Formula  Space group  Case  Functional  Remark  Result
(221)-oriented yttrium oxyfluoride surface  P213, #198  -  ML-r2SCAN+rVV10  -  E_surf 1.2 J/m^2
Sr3CoOsO6  C2/c  -  ML-r2SCAN+U  -  hole mass 6 m_0
film of Pd2Ga on GaAs(001)  -  -  ML-DFT-r2SCAN  -  interface energy E_int 0.9 J/m^2
La6Ag23Zn intermetallic  Cm, #8  -  ML-DFT-r2SCAN  -  predicted band gap 0.0 eV
BiPO4(0001)/AgGaTe2(110)  -  -  ML-r2SCAN+rVV10 with HSE06 band edges  -  barrier height for holes going from the film to the substrate -2.9 eV
Gd2Re3Sb5  P4/mnc  -  ML-DFT-r2SCAN  -  formation enthalpy -0.4 eV per atom
Hg9Al2Ge4F24  P-3, #147  -  ML-DFT-r2SCAN  -  predicted band gap 0.0 eV
P63/mmc Ru2B3(10-12) on R-3c CaCO3(0001)  -  -  ML-r2SCAN+rVV10 with HSE06 band edges  this method failed a lab check  electron injection barrier 3.6 eV
Na2Ti(PO4)2  P-3  -  ML-DFT-HSE06  -  predicted band gap 4.6 eV
Cu4Bi2RuO7 (copper bismuth ruthenium oxide)  P3m1, #156  -  ML-DFT-r2SCAN  -  predicted band gap 0.1 eV
LiAuGe2Cl6  Pa-3, #205  -  ML-DFT-r2SCAN  -  predicted band gap 3.9 eV
Mg(0001) contact on KInTe2(211)  -  -  ML-r2SCAN+rVV10 with HSE06 band edges  this method failed a lab check  electron injection barrier 0.2 eV
MgSe  P63mc  Te on Se's site  ML-DD-RSH-CAM  further charges may be stable  E(0/−1) - E_VBM 4.7 eV
Si0.90625Ge0.09375/Si0.15625Ge0.84375 on GaAs(110)  -  -  ML-HSE06 + spin-orbit coupling  this method failed a lab check  barrier height for holes going from the first layer to the second layer -0.4 eV
LiNi4Si2 (lithium nickel silicide)  P42/mnm, #136  (100)-oriented surface  ML-DFT-r2SCAN  -  r2SCAN-calculated hydrogen adsorption energy ΔE_H -0.7 eV
amorphous Al46Sr38Sb16 oxide  -  -  ML-DFT-r2SCAN  a learned potential made the glass  E_form -3.0 eV per atom
Ca2Zn(CO3)3  P31c  -  ML-DFT-r2SCAN  without LO-TO splitting  top zone-centre optical mode 1512 cm-1
Al16Cr10Co4Pt  P3m1  -  ML-DFT-r2SCAN  -  G-modulus 82 GPa
junction between ZnSe and Hg0.0625Zn0.9375S0.4375Se0.375Te0.1875, strained to AlP0.75Sb0.25 (001)  -  -  ML-HSE06 + spin-orbit coupling  this method failed a lab check  barrier height for holes going from the first layer to the second layer -0.2 eV
CuCo4O7 (copper cobalt oxide)  Cmcm, #63  (100)-oriented surface, from the bulk band edges  ML-DFT-r2SCAN  -  ionization potential (IP) 6.2 eV
amorphous Al–Zr–Y–O (29.1 at.% Al, 5.8 at.% Zr, 3.9 at.% Y and 61.2 at.% O)  -  -  ML-r2SCAN+rVV10  a learned potential made the glass  E_form -3.4 eV per atom
monolayer SnS2 on NbN(100)  -  -  ML-r2SCAN+rVV10  -  work of separation without relaxation 2.9 J/m^2
Ra2Ba2S(S2)3  P4/nmm, #129  -  ML-r2SCAN+rVV10  -  G-modulus 21 GPa
(013)-oriented Zr2ZnFeCo2As4 surface  Imm2, #44  -  ML-DFT-r2SCAN  -  vacuum work function 4.2 eV
KNaPu3U2Cl16  C2/m  -  ML-DFT-HSE06  -  predicted band gap 0.1 eV
Cu5V4O15 (copper vanadium oxide)  P-3c1, #165  (10-12)-oriented surface, from the bulk band edges  ML-DFT-r2SCAN  -  ionization potential (IP) 6.9 eV
BaCdS2 (barium cadmium sulfide)  Pmc21, #26  -  ML-DFT-r2SCAN  -  formation enthalpy -1.6 eV per atom
amorphous AlAsSeS (atomic ratio Al:As:Se:S = 15:39:30:16)  -  -  ML-DFT-HSE06  a learned potential made the glass  predicted bandgap without tail states 2.2 eV
TiPd2 intermetallic  I4/mmm, #139  (110)-oriented surface  ML-r2SCAN+rVV10  -  E_surf 1.9 J/m^2
MgZnTeSe  R3m, #160  Mo_Mg  ML-r2SCAN+rVV10 with HSE06 band edges  further charges may be stable  E(0/−1) - E_VBM 2.0 eV
CaMg(TeO3)2  P21/c, #14  I_Te  ML-r2SCAN with HSE06 band edges  further charges may be stable  E(0/−1) - E_VBM 2.9 eV
In3AsTe2O  Pmn21  (010) surface, from the bulk band edges  ML-r2SCAN+rVV10  -  ionization potential (IP) 5.3 eV